Estimates, from a fitted model

compound | ML-estimated modulus of compression [GPa]
Al$_{0.8}$Co$_{6.004}$Pd$_{0.316}$W$_{0.88}$: 217
HfAl2O5: 182
Ce$_2$Al: 37.8
AlCoO2: 199
TeMo$_2$: 95
NbAg$_3$Te$_4$: 20.6
Y$_3$P$_4$B$_2$As: 88
NiIn$_2$Se$_4$: 36.0
EuTl$_2$Ge$_4$: 46.3
MgSn: 41.1
Er2Sn4N6C (P21/c): 78
Rh$_{0.06}$Ir$_{0.94}$: 346
BaFe3AgAs7Mo3: 88
Cd$_2$Ge: 59
CuTePdAu: 98
Si8Pd5: 143
MoBr2: 14.6
Er$_4$Cl$_2$S$_5$: 54
F5Hg2K: 49.1
tetragonal Gd$_{0.73}$Yb$_{0.1}$Er$_{0.02}$Sc$_{0.105}$Lu$_{0.045}$VO$_4$ (I4$_1$/amd, #141): 127
DyMoCl$_2$: 50
Mn$_3$Bi$_2$: 39.8
Be$_3$Al$_{1.91}$Cr$_{0.09}$Si$_6$O$_{18}$: 172
LiAlSn: 47.5